A fitted model's guesses for known or invented materials (not calculations)

* intermetallic Pt3Ru2Au3 (Immm): ML-r²SCAN ħω_p (intraband, unscreened) 5.08 eV
* Au2BiAs2 (Cmcm): ML-r²SCAN ħω_p (intraband, unscreened) 5.60 eV
* intermetallic Mo7In3 (C2/m): ML-r²SCAN ħω_p (intraband, unscreened) 2.70 eV
* intermetallic V6AuAl5 (Immm): ML-r²SCAN ħω_p (intraband, unscreened) 2.87 eV
* ZnGaNi8BiP2 (I4/mmm): ML-r²SCAN ħω_p (intraband, unscreened) 3.68 eV
* intermetallic ZnAg8Sr2 (Immm): ML-r²SCAN ħω_p (intraband, unscreened) 4.92 eV
* Fe2PdSe6 (iron palladium selenide) (C2/m): ML-r2SCAN+rVV10 ħω_p (intraband, unscreened) 2.30 eV
* Y7Ge3BiPd2Pt18 (P-62m): ML-r²SCAN ħω_p (intraband, unscreened) 2.81 eV